| crystal | symmetry | case | theory | surface energy [J/m2] |
|---|---|---|---|---|
| IrCo₂Mn(1110) surface | I4̄m2 | - | ML-r2SCAN meta-GGA | 2.29 |
| Mg3Co2Ru | P-3m1 | (01-13) surface | ML-r2SCAN meta-GGA | 1.11 |
| Sc5Zn2Pt4Sn2Sb3 | I-4m2 | (1110) surface | ML-r2SCAN meta-GGA | 1.36 |
| Zn₅Cr(112̄1) surface | P6̄2m | - | ML-r2SCAN meta-GGA | 1.04 |
| Zn₃Ir₅(110) surface | P4/mmm | - | ML-r2SCAN meta-GGA | 1.92 |
| LiTiAu2 | Fm-3m | (100) surface | ML-r2SCAN meta-GGA | 1.45 |
| CrSc₂S₄(111) surface | Fd3̄m | - | ML-r2SCAN meta-GGA | 0.72 |
| Au₆Cu₂Pd₃(010) surface | P1̄ | - | ML-r2SCAN meta-GGA | 1.17 |